Wherever a method is named below, the value is a machine-learned estimate of what it would give, not a calculation or measurement. Some random noise has been added.

For the nearest-neighbour configuration of a single Ru interstitial and a single C interstitial in zinc-blende BAs (remark: all defects neutral), we find the ML-HSE06 pair binding energy to be about 2.0 eV.
What does ML-HSE06 give for the neutral-pair binding energy of a pair of adjacent defects in hexagonal La2O3 comprising C at a site normally held by O and the Hf-on-La substitution? about 3.0 eV.
With exchange and correlation described by ML-HSE06, the defect-defect binding energy for the first-neighbour pair formed by one N atom adsorbed on the sheet and an extra Co atom on the monolayer in monolayer MoTe2 (remark: all defects neutral) is 1.88 eV.
We consider substitutional S on the O site next to interstitial Na in θ-Al2O3, for which the ML-HSE06 neutral-state binding energy is -0.1 eV.
